# ML estimates (not calculations)

With ML-r²SCAN+rVV10 with HSE06 band edges, we obtain for Pca21 PtGeSe(010) on R-3m CuRhO2(01-12) a hole barrier from the film into the substrate of 0.3 eV.
Calculations on a BaO2(001)/CuInS2(110) stack, fit 3 with ML-r²SCAN+rVV10 with HSE06 band edges yield a hole barrier from the film into the substrate of -1.2 eV.
With ML-r²SCAN+rVV10 with HSE06 band edges, we obtain for a RbCl(100)/CaMg2N2(0001) stack a hole barrier from the film into the substrate of -4.3 eV.
Calculations on a CaB2O4(101)/rhombohedral MoS2(0001) stack with ML-r²SCAN+rVV10 with HSE06 band edges yield a hole barrier from the film into the substrate of -2.5 eV.
With ML-r²SCAN+rVV10 with HSE06 band edges, we obtain for a LiH(100)/ZnO(11-20) stack, fit 2 a hole barrier from the film into the substrate of 0.6 eV.
With ML-r²SCAN+rVV10 with HSE06 band edges, we obtain for a SrF2(111)/KO(111) stack a hole barrier from the film into the substrate of -5.8 eV.
With ML-r²SCAN+rVV10 with HSE06 band edges, we obtain for a monoclinic HfO2(10-1)/SrMoO4(001) stack a hole barrier from the film into the substrate of 1.3 eV.
Calculations on a GaP(110)/HfS2(0001) stack with ML-r²SCAN+rVV10 with HSE06 band edges yield a hole barrier from the film into the substrate of 1.0 eV.